ML-r²SCAN+rVV10 gives K2Sc2SnS6 in C2/m, No. 12 (temperature: 300) an isotopically pure average lattice thermal conductivity at room temperature (r2SCAN, BTE) of 2.77 W/(m·K).